Q: What does an ML model of a learned potential give for amorphous Si80Al20 oxynitride with 18% N?
A: The mass per unit volume is 2.48 g cm⁻³.

Task: estimate the ML model of a learned potential result for amorphous 70.1SiO2·24.7Ta2O5·5.2Y2O3.
Answer: mass per unit volume 4.31 g cm⁻³